Neural-network predictions for materials that may not exist (not calculations):

With ML-r2SCAN meta-GGA, we obtain for triclinic BaAgF6 (P-1, No. 2) an elastic stiffness C12 of 31 GPa. Calculations on trigonal CaPtWO6 (P-31c, No. 163) with ML-r2SCAN meta-GGA yield an elastic stiffness C12 of 128 GPa. With ML-r2SCAN+rVV10, we obtain for monoclinic C8H8I2ZnAg2S2 (C2/c, No. 15) an elastic stiffness C12 of 12 GPa. Calculations on orthorhombic In2PtS (Cmcm, No. 63) with ML-r2SCAN meta-GGA yield an elastic stiffness C12 of 58 GPa. Calculations on monoclinic Sr4NiPdF12 (P2/m, No. 10) with ML-r2SCAN+U+rVV10 yield an elastic stiffness C12 of 50 GPa. With ML-r2SCAN+rVV10, we obtain for HfSe3 (P21/m) an elastic stiffness C12 of 24 GPa. With ML-r2SCAN meta-GGA, we obtain for tetragonal Nb2Ru5GaB2 (P4/mbm, No. 127) an elastic stiffness C12 of 189 GPa. With ML-r2SCAN meta-GGA, we obtain for tetragonal LaCu2CaSi (P4/nmm, No. 129) an elastic stiffness C12 of 38 GPa.